Learned estimates of DFT results for known or invented materials (not first-principles results)

When ZnAc2S4 in I41/a is calculated with ML-DFT-r2SCAN, the DOS-weighted average phonon frequency ωav is 167 1/cm.

We ran ML-r2SCAN+rVV10 on monoclinic zirconium telluride Zr3Te in P21/m, No. 11 and found that its DOS-weighted average phonon frequency ωav is 143 1/cm.

We ran ML-r2SCAN+rVV10 on monoclinic Ca8Zn3Se9S4 in Pc, No. 7 and found that its DOS-weighted average phonon frequency ωav is 163 1/cm.

When hexagonal Hf5Ti4In2Si3B5 in P-6m2, No. 187 is calculated with ML-DFT-r2SCAN, the DOS-weighted average phonon frequency ωav is 297 1/cm.

We ran ML-r2SCAN+rVV10 on orthorhombic C4H4AuN4O6 in Pmna, No. 53 and found that its DOS-weighted average phonon frequency ωav is 874 1/cm.

We ran ML-DFT-r2SCAN on tetragonal GeP2S6 in P42/m, No. 84 and found that its DOS-weighted average phonon frequency ωav is 271 1/cm.

When rhombohedral Sr2ZnSbO6 in R-3m, No. 166 is calculated with ML-DFT-r2SCAN, the DOS-weighted average phonon frequency ωav is 290 1/cm.

When MnScTiO5 in P212121 is calculated with ML-DFT-r2SCAN, the DOS-weighted average phonon frequency ωav is 378 1/cm.